These calculated values have been blurred a little, so none is exact

* cassiterite (SnO2), Ta_Sn-V_O complex: approximate HSE06 binding energy (Fermi level at the valence band's top) -0.97 eV
* wurtzite AlN, nearest-neighbor pair of scandium in place of one aluminum atom and gallium in place of one aluminum atom: approximate HSE06 binding energy in the neutral charge state -0.34 eV
* β-Ga2O3, Be_Ga-Ga_i complex: approximate HSE06 (remark: Be_Ga–Ga_i(+2) has rearranged away from the named sites) equilibrium binding energy at the conduction band's bottom 1.51 eV
* wurtzite GaN, B-on-Ga substitution immediately neighbouring Fe occupying one Ga site: approximate HSE06 binding energy associated with B_Ga(0) + Fe_Ga(-1) → B_Ga–Fe_Ga(-1) 0.27 eV
* monoclinic HfO2, Lu occupying one Hf site immediately neighbouring one Ti atom in place of a host Hf atom: approximate HSE06 binding energy (positive if they attract) (Fermi level at mid-gap) -0.04 eV
* α-quartz SiO2, H interstitial next to a single Al atom replacing Si: approximate HSE06 binding energy (positive if they attract) (Al_Si(-1) + H_i(+1) → Al_Si–H_i(0)) 1.78 eV